Estimated by a model fitted to DFT

Within ML-HSE06, a pair made of Na on the Mg site and Zn on the Mg site in MgO (remark: shallow levels aren't counted) is found to have a (0/-) defect level above the top of the valence band of 1.44 eV.
Within ML-HSE06, a pair made of C at a substitutional site and Pd at a substitutional site in Si is found to have an E_bind (Fermi level in the middle of the gap, energy released on pairing) of 0.62 eV.